{"formula": "Mg2Pd2Se2S", "sg": "Cmmm", "xc": "ML-r²SCAN+rVV10", "imaginary part of the dielectric constant due to interband transitions at 0.75 eV": 14.4}
{"formula": "orthorhombic LaPd5Si2 (lanthanum palladium silicide)", "sg": "Immm", "xc": "ML-r2SCAN", "imaginary part of the dielectric constant due to interband transitions at 0.75 eV": 48.9}
{"formula": "cubic Y6In2NiN (yttrium indium nickel nitride)", "sg": "Fm-3m", "xc": "ML-r2SCAN", "imaginary part of the dielectric constant due to interband transitions at 0.75 eV": 12.2}
{"formula": "Y2CuNi3Sn4", "sg": "P-4m2", "xc": "ML-r2SCAN", "imaginary part of the dielectric constant due to interband transitions at 0.75 eV": 27.0}
{"formula": "orthorhombic Mg-Al-Zn compound Mg2AlZn", "sg": "Pmmn", "xc": "ML-r2SCAN", "imaginary part of the dielectric constant due to interband transitions at 0.75 eV": 71}
{"formula": "tetragonal ScMnIn3Ga2Ni", "sg": "P4/mmm", "xc": "ML-r2SCAN", "imaginary part of the dielectric constant due to interband transitions at 0.75 eV": 43.4}
{"formula": "tetragonal La-Au-In compound LaAu4In4", "sg": "P42/nmc", "xc": "ML-r2SCAN", "imaginary part of the dielectric constant due to interband transitions at 0.75 eV": 60}
{"formula": "trigonal Sr-La-Ag compound SrLaAg3", "sg": "P312", "xc": "ML-r2SCAN", "imaginary part of the dielectric constant due to interband transitions at 0.75 eV": 51.0}
{"formula": "tetragonal Sr-Cu compound SrCu2", "sg": "I41/amd", "xc": "ML-r2SCAN", "imaginary part of the dielectric constant due to interband transitions at 0.75 eV": 32.0}
{"formula": "trigonal Ca-Sc-Co-Pt compound Ca3Sc9Co2Pt8", "sg": "P3m1", "xc": "ML-r2SCAN", "imaginary part of the dielectric constant due to interband transitions at 0.75 eV": 47.3}
{"formula": "orthorhombic Ta4Fe30SiGe2C2", "sg": "Cmcm", "xc": "ML-r2SCAN", "imaginary part of the dielectric constant due to interband transitions at 0.75 eV": 58}
{"formula": "rhombohedral Ta6Ti8Al10TlRu18", "sg": "R32", "xc": "ML-r2SCAN", "imaginary part of the dielectric constant due to interband transitions at 0.75 eV": 15.4}
{"formula": "rhombohedral Ca-Pt-Ga compound CaPt2Ga", "sg": "R-3m", "xc": "ML-r2SCAN", "imaginary part of the dielectric constant due to interband transitions at 0.75 eV": 51}
{"formula": "trigonal Hf-Ga-Fe-Rh compound Hf2Ga7Fe6Rh6", "sg": "P-3", "xc": "ML-r2SCAN", "imaginary part of the dielectric constant due to interband transitions at 0.75 eV": 45.5}
{"formula": "hexagonal SrRh6Sb4 (strontium rhodium antimonide)", "sg": "P-6m2", "xc": "ML-r2SCAN", "imaginary part of the dielectric constant due to interband transitions at 0.75 eV": 28.5}
{"formula": "orthorhombic Ti3Cu2Si3 (titanium copper silicide)", "sg": "Cmcm", "xc": "ML-r2SCAN", "imaginary part of the dielectric constant due to interband transitions at 0.75 eV": 37.3}
{"formula": "cubic Zn-Cr-Ag-Rh compound Zn7Cr8AgRh16", "sg": "Fm-3m", "xc": "ML-r2SCAN", "imaginary part of the dielectric constant due to interband transitions at 0.75 eV": 61}
{"formula": "monoclinic Hf8Sc2O (hafnium scandium oxide)", "sg": "C2/m", "xc": "ML-r2SCAN", "imaginary part of the dielectric constant due to interband transitions at 0.75 eV": 44.5}
{"formula": "cubic Ca-Pt-Zn-In compound CaPtZnIn", "sg": "F-43m", "xc": "ML-r2SCAN", "imaginary part of the dielectric constant due to interband transitions at 0.75 eV": 35.4}
{"formula": "rhombohedral La2Ru3Si (lanthanum ruthenium silicide)", "sg": "R-3m", "xc": "ML-r2SCAN", "imaginary part of the dielectric constant due to interband transitions at 0.75 eV": 60}
{"formula": "orthorhombic Ag-Mg-Ga compound Ag3Mg3Ga8", "sg": "Immm", "xc": "ML-r2SCAN", "imaginary part of the dielectric constant due to interband transitions at 0.75 eV": 54}
{"formula": "tetragonal Hf-Pt-Sn compound HfPt6Sn", "sg": "P4/mmm", "xc": "ML-r2SCAN", "imaginary part of the dielectric constant due to interband transitions at 0.75 eV": 19.6}
{"formula": "monoclinic Ga5AsS5", "sg": "C2/m", "xc": "ML-r²SCAN+rVV10", "imaginary part of the dielectric constant due to interband transitions at 0.75 eV": 10.6}
{"formula": "cubic YCo2Zn2Ge2 (yttrium cobalt zinc germanide)", "sg": "Fm-3", "xc": "ML-r2SCAN", "imaginary part of the dielectric constant due to interband transitions at 0.75 eV": 35.9}
{"formula": "orthorhombic AuScO (gold scandium oxide)", "sg": "Pbam", "xc": "ML-r2SCAN", "imaginary part of the dielectric constant due to interband transitions at 0.75 eV": 8.8}
{"formula": "Zr4RhBi2", "sg": "I4/mcm", "xc": "ML-r2SCAN", "imaginary part of the dielectric constant due to interband transitions at 0.75 eV": 35.1}
{"formula": "Th2Ni4AuP3", "sg": "C2", "xc": "ML-r2SCAN", "imaginary part of the dielectric constant due to interband transitions at 0.75 eV": 33.8}
{"formula": "orthorhombic CoTa8Se8 (cobalt tantalum selenide)", "sg": "Pnma", "xc": "ML-r²SCAN+rVV10", "imaginary part of the dielectric constant due to interband transitions at 0.75 eV": 16.9}
{"formula": "orthorhombic Mg-Cu-Zn compound Mg2Cu5Zn5", "sg": "Pmmm", "xc": "ML-r2SCAN", "imaginary part of the dielectric constant due to interband transitions at 0.75 eV": 46.5}
{"formula": "RhPd3Zn2", "sg": "P4/mmm", "xc": "ML-r2SCAN", "imaginary part of the dielectric constant due to interband transitions at 0.75 eV": 54}
{"formula": "Ti3Ru5Ga4", "sg": "Pm", "xc": "ML-r2SCAN", "imaginary part of the dielectric constant due to interband transitions at 0.75 eV": 21.1}
{"formula": "monoclinic Sc3Si2Hg2Rh6", "sg": "C2", "xc": "ML-r2SCAN", "imaginary part of the dielectric constant due to interband transitions at 0.75 eV": 39.8}